Estimates for ideal, clean interfaces

When ZrS(001) (P4/nmm)/Sn2S3(001) (Pnma) is calculated with ML-r2SCAN+rVV10 (remark: this method failed a lab check: work of separation), the interfacial work of separation is 0.68 J/m2.

When PtSn2(110) (Fm-3m)/Pt5Se4(001) (P21/c) is calculated with ML-r2SCAN+rVV10, the interfacial work of separation is 1.31 J/m2.

We ran ML-r2SCAN+rVV10 on Fm-3m Ac(111) on Fm-3m La(111) and found that its interfacial work of separation is 1.59 J/m2.

When Ni(110) (Fm-3m)/Th3P4(110) (I-43d) is calculated with ML-r2SCAN+rVV10 (remark: this method failed a lab check: work of separation), the interfacial work of separation is 3.38 J/m2.